Surrogate-model predictions

With ML-estimated HSE06, we obtain for Zn on C's site next to interstitial Cl in diamond a complex binding energy for total charge +1 of 3.2 eV. Calculations on the nearest-neighbour pair of the F-on-O substitution and Be at a site normally held by Hf in hafnon, HfSiO4 with ML-estimated HSE06 yield a binding energy of the pair in charge state +1 of 0.95 eV. Calculations on substitutional Nb on the Zr site directly beside S occupying one O site in monoclinic ZrO2 with ML-estimated HSE06 yield a E_B (neutral) of 0.31 eV. Calculations on the Ta_B-C_i pair in zinc-blende BAs with ML-predicted HSE06 yield a binding energy of the pair in charge state 0 of 0.86 eV. Calculations on a complex of Be occupying one Si site and F occupying one O site at nearest-neighbour separation in ZrSiO4 (I41/amd) with ML-HSE06 yield a defect-pair binding energy for Be_Si(-1) + F_O(+1) → Be_Si–F_O(0) of 1.44 eV. Calculations on the nearest-neighbour pair of a single I atom replacing O and a vacant Cu site in Cu2O (Pn-3m) with surrogate HSE06 yield a binding energy (positive if they attract) (Fermi level at mid-gap) of 2.51 eV. Calculations on the first-neighbour pair formed by the Cd monovacancy and substitutional Be on the Cd site in zinc-blende CdTe with ML-predicted HSE06 yield an energy gain upon Be_Cd(0) + v_Cd(0) → Be_Cd–v_Cd(0) of 0.15 eV. Calculations on N at a site normally held by O immediately neighbouring N at an interstitial site in rutile TiO2 with estimated HSE06 yield a binding energy (positive if they attract) (between neutral defects) of 1.36 eV. With surrogate HSE06, we obtain for the Fe-on-Sn substitution adjacent to one Mn atom in an interstitial position in romarchite (SnO) a reaction energy gain for Fe_Sn(0) + Mn_i(+1) → Fe_Sn–Mn_i(+1) of 0.53 eV. Calculations on the Ge-on-Al substitution in the first coordination shell of Se substituting for O in α-Al2O3 with ML-HSE06 yield a binding energy (positive if they attract) (Fermi level at mid-gap) of 0.5 eV. Calculations on Ag on Zr's site next to La on Zr's site in HfZrO4 (Pc) (an ordered alloy) with ML-HSE06 yield a E_B (neutral) of 0.91 eV. Calculations on the Fe_i-Fe_i complex in ceria (CeO2) with ML-estimated HSE06 yield a complex binding energy for total charge +1 of 0.52 eV. With ML-HSE06, we obtain for the first-neighbour pair formed by the Fe-on-Al substitution and Zn occupying one Al site in 2H-AlN a binding energy (positive if they attract) (Fe_Al(0) + Zn_Al(-1) → Fe_Al–Zn_Al(-1)) of 0.09 eV. Calculations on the nearest-neighbour pair of Nb at a site normally held by Ga and Li substituting for Ga in zinc-blende GaP with ML-predicted HSE06 yield a binding energy in the neutral charge state of 2.53 eV. Calculations on In on Hf's site next to Y on Hf's site in monoclinic HfO2 (P21/c) with estimated HSE06 yield a charge-conserving binding energy for In_Hf(0) + Y_Hf(0) → In_Hf–Y_Hf(0) of 1.06 eV. Calculations on fluorine on the oxygen site paired with a K_i interstitial in quartz-type GeO2 with estimated HSE06 yield a binding energy with pair and constituents neutral of 3.1 eV. With ML-estimated HSE06, we obtain for a Mn_i interstitial beside P in place of one C atom in 4H-SiC an equilibrium binding energy at the conduction band's bottom of 0.64 eV. With ML-HSE06, we obtain for Si substituting for N next to a Fe interstitial in beta-Si3N4 an energy released by the reaction Si_N(-1) + Fe_i(-1) → Si_N–Fe_i(-2) of 0.82 eV. With ML-HSE06, we obtain for the V_O-Cu_i pair in quartz (SiO2) (P3221) a binding energy when E_F lies at mid-gap of 0.85 eV. With ML-estimated HSE06, we obtain for a complex of one Hf atom in place of a host In atom and one Ni atom in an interstitial position at nearest-neighbour separation in bixbyite In2O3 a binding energy (positive if they attract) (Fermi level at the conduction band's bottom) of 0.03 eV. With ML-estimated HSE06, we obtain for a vacancy on the S site beside Al substituting for Mo in bulk 2H-MoS2 a binding energy at E_F = the conduction band's bottom of -0.34 eV. With estimated HSE06, we obtain for a V_N vacancy beside As in place of one Ga atom in wurtzite GaN a stabilization energy of the pair in As_Ga(+2) + v_N(+1) → As_Ga–v_N(+3) of -0.56 eV. With ML-predicted HSE06, we obtain for silicon in place of one calcium atom next to interstitial manganese in fluorite CaF2 a stabilization energy of the pair in Si_Ca(+2) + Mn_i(+4) → Si_Ca–Mn_i(+6) of -1.09 eV. Calculations on lanthanum at a tin site beside indium substituting for tin in rutile SnO2 with surrogate HSE06 yield a binding energy (positive if they attract) (Fermi level at mid-gap) of -0.31 eV.